Machine-learning estimates, not calculations

La on Zr's site next to interstitial O in monoclinic ZrO2 [P21/c] was studied in surrogate HSE06 (remark: shallow levels aren't counted), where its transition level above valence band (-1/-3) equals 2.65 eV. Within ML-r2SCAN, As atom at an interstitial site [+1] in garnet Y3Al5O12 is found to have a migration barrier of 0.78 eV. Within ML-HSE06, the Sc-on-Hf substitution and Na at a site normally held by Hf side by side in Hf0.5Zr0.5O2 in hafnia's polar orthorhombic form, with Hf and Zr in alternate (001) planes is found to have a charge-conserving binding energy for Na_Hf(0) + Sc_Hf(-1) → Na_Hf–Sc_Hf(-1) of 0.53 eV. Substitutional B on the Ge site adjacent to interstitial Mn in rutile GeO2 was studied in ML-HSE06, where its pair binding energy at total charge +2 equals 2.74 eV. Migration of interstitial Si in Al2O3 [R-3c] (corundum, charge +2) was studied in ML-HSE06, where its migration barrier equals 2.61 eV. Within ML-predicted HSE06, Lu at the Hf position adjacent to vanadium in an interstitial position in HfO2 [Pca21] (remark: shallow levels aren't counted) is found to have a (−2/−1) charge transition level below the CBM of 1.03 eV. Mn migration by the interstitial mechanism in AlN [P63mc] (wurtzite, charge +3) was studied in ML-predicted r2SCAN, where its activation energy for migration equals 2.13 eV. Within ML-HSE06, the +2 state of the W interstitial in MoS2 [P63/mmc] (bulk 2H) is found to have a diffusion barrier of 1.42 eV. As on Ge's site next to Ga on Si's site in zinc-blende SiGe [F-43m] (an ordered alloy) was studied in ML-predicted HSE06, where its binding energy (positive if they attract) (between neutral defects) equals 1.72 eV. Hf_int in the +2 charge state in ZnTe [F-43m] (zinc-blende) was studied in estimated HSE06, where its migration barrier equals 1.58 eV. Within surrogate HSE06, the 1NN complex of one Ni atom in an interstitial position with O on the As sublattice in zinc-blende GaAs [F-43m] is found to have a binding energy for O_As(+1) + Ni_i(0) → O_As–Ni_i(+1) of 0.5 eV. Within ML-estimated HSE06, the Ta_Ga-Y_Ga pair in β-Ga2O3 (remark: shallow levels aren't counted) is found to have a thermodynamic +2/+1 level above the valence band of 3.34 eV. Substitutional Ti on the Ga site adjacent to the Si-on-Ga substitution in hexagonal GaN was studied in estimated HSE06 (remark: shallow levels aren't counted), where its thermodynamic charge transition level (+2/+1) from the valence band equals 2.35 eV. Within estimated r2SCAN, Y migration by the vacancy mechanism in BN [F-43m] (zinc-blende, on B's site, paired with a vacancy of B, charge -3) is found to have a migration barrier of 3.77 eV. Mobile interstitial Ta [+5] in TiO2 (anatase) was studied in ML-r2SCAN, where its migration barrier equals 2.26 eV. The Cd_Hf-Ta_Hf pair in hafnon, HfSiO4 was studied in estimated HSE06 (remark: shallow levels aren't counted), where its ε(+1/0) referenced to the valence band edge equals 0.55 eV.